Within ML-r2SCAN+rVV10 shifted to the HSE06 gap, C10H12Br6N4O (Fdd2) is found to have a birefringence (λ = 589 nm) of 0.190.
Within ML-r2SCAN+rVV10 shifted to the HSE06 gap, Na4Hf3Hg2Ge3F32 (P3221) is found to have a birefringence (λ = 589 nm) of 0.0138.
Within ML-r2SCAN+U+rVV10 shifted to the HSE06 gap, GdRhCl6 (C2) is found to have a birefringence (λ = 589 nm) of 0.070.
Within ML-r2SCAN+rVV10 shifted to the HSE06 gap, CsNaAgBr3 (P21/m) is found to have a birefringence (λ = 589 nm) of 0.027.
AgPtAtO6 (P312) was studied in ML-r2SCAN shifted to the HSE06 gap, where its birefringence (λ = 589 nm) equals 0.72.
Within ML-r2SCAN+rVV10 shifted to the HSE06 gap, K6MnSb5S12 (C2) is found to have a birefringence (λ = 589 nm) of 0.54.
SiTeS (P3221) was studied in ML-r2SCAN+rVV10 shifted to the HSE06 gap, where its birefringence (λ = 589 nm) equals 0.242.
LaAc5As6 (C2/m) was studied in ML-r2SCAN+rVV10 shifted to the HSE06 gap, where its birefringence (λ = 589 nm) equals 0.056.
Bi3AlTe6 (Cmc21) was studied in ML-r2SCAN shifted to the HSE06 gap + spin-orbit coupling, where its birefringence (λ = 589 nm) equals 0.42.
Ca8TeW7O32 (Cmcm) was studied in ML-r2SCAN shifted to the HSE06 gap, where its birefringence (λ = 589 nm) equals 0.059.
SrYInO4 (P21/m) was studied in ML-r2SCAN+rVV10 shifted to the HSE06 gap, where its birefringence (λ = 589 nm) equals 0.052.
Within ML-r2SCAN+rVV10 shifted to the HSE06 gap, CaPaBr6 (C2/m) is found to have a birefringence (λ = 589 nm) of 0.038.
K2Cu2TiTe4 (C222) was studied in ML-r2SCAN+rVV10 shifted to the HSE06 gap, where its birefringence (λ = 589 nm) equals 0.36.
Within ML-r2SCAN+rVV10 shifted to the HSE06 gap, Ba3O2Br2 (C2/m) is found to have a birefringence (λ = 589 nm) of 0.039.
Cs3Li6Y2LuAs6 (P-1) was studied in ML-r2SCAN shifted to the HSE06 gap, where its birefringence (λ = 589 nm) equals 0.32.
Within ML-r2SCAN shifted to the HSE06 gap, Li2LuWO4(PO4) (Ibca) is found to have a birefringence (λ = 589 nm) of 0.050.
KZn6Ge4P7 (P-3m1) was studied in ML-r2SCAN+rVV10 shifted to the HSE06 gap, where its birefringence (λ = 589 nm) equals 0.29.
Within ML-r2SCAN+rVV10 shifted to the HSE06 gap, C5H4RaN2Sn5 (P-1) is found to have a birefringence (λ = 589 nm) of 0.68.
Within ML-r2SCAN shifted to the HSE06 gap, MgCa2MoO6 (R-3) is found to have a birefringence (λ = 589 nm) of 0.0197.
Within ML-r2SCAN+rVV10 shifted to the HSE06 gap, Si9H14N4O4 (P21) is found to have a birefringence (λ = 589 nm) of 0.044.
Ca3ZnSb8F48 (Ibam) was studied in ML-r2SCAN+rVV10 shifted to the HSE06 gap, where its birefringence (λ = 589 nm) equals 0.0091.
C36H34N4O4 (P-1) was studied in ML-r2SCAN+rVV10 shifted to the HSE06 gap, where its birefringence (λ = 589 nm) equals 0.63.
SbOF3 (P-421m) was studied in ML-r2SCAN+rVV10 shifted to the HSE06 gap, where its birefringence (λ = 589 nm) equals 0.043.
Within ML-r2SCAN+U shifted to the HSE06 gap, Na5Co2O5 (C2/c) is found to have a birefringence (λ = 589 nm) of 0.184.
Ca8As5I (I-4) was studied in ML-r2SCAN+rVV10 shifted to the HSE06 gap, where its birefringence (λ = 589 nm) equals 0.062.
As3H4N4 (P21/c) was studied in ML-r2SCAN+rVV10 shifted to the HSE06 gap, where its birefringence (λ = 589 nm) equals 0.209.
Within ML-r2SCAN shifted to the HSE06 gap, Be2HfF8 (P-4n2) is found to have a birefringence (λ = 589 nm) of 0.0090.
Within ML-r2SCAN+rVV10 shifted to the HSE06 gap, Tb3NTe3 (P21/c) is found to have a birefringence (λ = 589 nm) of 0.32.
Fe2TeSe2S (P21) was studied in ML-r2SCAN shifted to the HSE06 gap, where its birefringence (λ = 589 nm) equals 0.74.
Within ML-r2SCAN shifted to the HSE06 gap + spin-orbit coupling, K2Cd(SeO3)2 (R-3m) is found to have a birefringence (λ = 589 nm) of 0.161.
HgAsSe2S (P-1) was studied in ML-r2SCAN+rVV10 shifted to the HSE06 gap, where its birefringence (λ = 589 nm) equals 0.69.
Ti4AlGa3O14 (C2/m) was studied in ML-r2SCAN shifted to the HSE06 gap, where its birefringence (λ = 589 nm) equals 0.127.